Learned estimates of DFT results for known or invented materials

When In0.5Ga0.5As/Al0.375Ga0.625As on Al0.5625Ga0.4375As(110) is calculated with ML-HSE06 + SOC (remark: this method failed a lab check), the Ec(Al0.375Ga0.625As) - Ec(In0.5Ga0.5As) is 0.59 eV.